{"compound": "LuRbTe2", "space_group": "No. 4", "system": "temperature: 300 K", "method": "ML-r2SCAN+rVV10", "isotopically pure lattice thermal conductivity [W/(m K)]": 1.35}
{"compound": "CuN2V4O14", "space_group": "No. 2", "system": "temperature: 300 K", "method": "ML-r²SCAN", "isotopically pure lattice thermal conductivity [W/(m K)]": 2.44}
{"compound": "wurtzite-stannite CdCu2SiS4", "system": "temperature: 300 K", "method": "ML-r²SCAN", "isotopically pure lattice thermal conductivity [W/(m K)]": 3.9}
{"compound": "MgCaBaTe3", "space_group": "No. 160", "system": "temperature: 300 K", "method": "ML-r²SCAN", "isotopically pure lattice thermal conductivity [W/(m K)]": 1.95}